Estimates for ideal, clean interfaces

surrogate r²SCAN+rVV10 gives hexagonal SrIn2P2 (0001) grown on rhombohedral MoS2 (0001) a work per unit area to separate the interface into two free surfaces of 0.58 J/m^2.
surrogate r²SCAN+rVV10 gives cubic HoTl (100) grown on cubic TbZn (100) a work per unit area to separate the interface into two free surfaces of 2.8 J/m^2.
surrogate r²SCAN+rVV10 gives Mo (110) on a MoB2 (10−14) substrate (remark: this method has passed no lab check, and failed one on pairs that react) a reversible work per unit area to separate the interface into two free surfaces of 4.39 J/m^2.
surrogate r²SCAN+rVV10 predicts that rhombohedral Pd20Te7 (11-20) grown on trigonal CaI2 (0001) (remark: this method failed a lab check: work of separation) has a work per unit area to separate the interface into two free surfaces of 0.37 J/m^2.
surrogate r²SCAN+rVV10 predicts that P42/mnm IrO2(110) on P-6m2 NbN(10-10) has a work per unit area to separate the interface into two free surfaces of 1.73 J/m^2.
surrogate r²SCAN+rVV10 gives hexagonal Tc (0001) grown on hexagonal Hf3Al3C5 (0001) a work per unit area to separate the interface into two free surfaces of 3.69 J/m^2.
surrogate r²SCAN+rVV10 gives tetragonal TaNi2 (112) grown on orthorhombic AuSn4 (010) a work per unit area to separate the interface into two free surfaces of 2.78 J/m^2.
surrogate r²SCAN+rVV10 gives cubic SmRh (100) grown on rhombohedral Al2O3 (0001) (remark: this method failed a lab check: work of separation) a work per unit area to separate the interface into two free surfaces of 2.17 J/m^2.
surrogate r²SCAN+rVV10 gives hexagonal ZrTe (10-10) grown on cubic BaSe (100) (remark: this method failed a lab check: work of separation) a work per unit area to separate the interface into two free surfaces of 0.33 J/m^2.
surrogate r²SCAN+rVV10 predicts that cubic HfN (100) grown on cubic Ca (100) has a work per unit area to separate the interface into two free surfaces of 0.97 J/m^2.
surrogate r²SCAN+rVV10 gives monoclinic HfO2 (11-1) grown on cubic Li2AgSb (100) a work per unit area to separate the interface into two free surfaces of 0.99 J/m^2.
surrogate r²SCAN+rVV10 predicts that cubic Ag (110) grown on cubic LaPd3 (100) has a work per unit area to separate the interface into two free surfaces of 2.34 J/m^2.
surrogate r²SCAN+rVV10 gives cubic Ti3InN (100) grown on cubic ScAl3 (100) a work per unit area to separate the interface into two free surfaces of 3.76 J/m^2.
surrogate r²SCAN+rVV10 predicts that Pmmn Cu3Al(021) on Fm-3m Ac(111) has a work per unit area to separate the interface into two free surfaces of 2.47 J/m^2.
surrogate r²SCAN+rVV10 gives cubic Rh2P (110) grown on orthorhombic V6Si5 (011) a work per unit area to separate the interface into two free surfaces of 3.42 J/m^2.
surrogate r²SCAN+rVV10 predicts that P6/mmm YCo5(0001) on R-3m Bi2Te3(0001) (remark: this method failed a lab check: work of separation) has a work per unit area to separate the interface into two free surfaces of 1.54 J/m^2.
surrogate r²SCAN+rVV10 predicts that P21/c Sr2B2O5(101) on R-3m B6P(10-11) has a work per unit area to separate the interface into two free surfaces of 0.43 J/m^2.
surrogate r²SCAN+rVV10 gives Fm-3m Pt(110) on P63/mmc Mg(10-11) a work per unit area to separate the interface into two free surfaces of 4.26 J/m^2.
surrogate r²SCAN+rVV10 gives orthorhombic CaTiO3 (100) grown on cubic K2S (110) a work per unit area to separate the interface into two free surfaces of 0.83 J/m^2.
surrogate r²SCAN+rVV10 predicts that cubic SrCl2 (111) grown on tetragonal AlInAs2 (100) [zincblende (110)] has a work per unit area to separate the interface into two free surfaces of 0.41 J/m^2.
surrogate r²SCAN+rVV10 gives Cmcm SrSn(010) on Pm-3m ThRh3(111) a work per unit area to separate the interface into two free surfaces of 1.79 J/m^2.
surrogate r²SCAN+rVV10 predicts that hexagonal ScB2 (10-11) grown on tetragonal Nb5Se4 (110) has a work per unit area to separate the interface into two free surfaces of 1.76 J/m^2.
surrogate r²SCAN+rVV10 gives cubic Fe3Al (100) grown on cubic Na (100) a work per unit area to separate the interface into two free surfaces of 1.13 J/m^2.
surrogate r²SCAN+rVV10 predicts that monoclinic HfTe3 (001) grown on hexagonal PbI2 (0001) [4H polytype] (remark: this method failed a lab check: work of separation) has a work per unit area to separate the interface into two free surfaces of 0.23 J/m^2.
surrogate r²SCAN+rVV10 gives hexagonal TaGe2 (10-11) grown on orthorhombic HfSi2 (021) a work per unit area to separate the interface into two free surfaces of 2.7 J/m^2.
surrogate r²SCAN+rVV10 predicts that SiO2 (110) [I-42d] grown on cubic Ge (111) has a work per unit area to separate the interface into two free surfaces of 1.35 J/m^2.
surrogate r²SCAN+rVV10 predicts that TiAl (101) on a Sc2Si2O7 (110) substrate (remark: this method failed a lab check: a work of adhesion's change between two substrates) has a reversible work per unit area to separate the interface into two free surfaces of 1.31 J/m^2.
surrogate r²SCAN+rVV10 gives cubic GaP (110) grown on monoclinic Ca3WO6 (010) a work per unit area to separate the interface into two free surfaces of 1.38 J/m^2.
surrogate r²SCAN+rVV10 gives F-43m ScPtSb(110) on F-43m ZnS(110) a work per unit area to separate the interface into two free surfaces of 0.91 J/m^2.
surrogate r²SCAN+rVV10 predicts that cubic Ca (110) grown on cubic Mg2Ge (110) (remark: this method failed a lab check: work of separation) has a work per unit area to separate the interface into two free surfaces of 1.3 J/m^2.
surrogate r²SCAN+rVV10 predicts that orthorhombic ScGe (010) grown on rhombohedral Zr3O (10-11) has a work per unit area to separate the interface into two free surfaces of 2.34 J/m^2.
surrogate r²SCAN+rVV10 gives hexagonal Sc5Si3 (0001) grown on orthorhombic Zr3AlN (001) a work per unit area to separate the interface into two free surfaces of 2.68 J/m^2.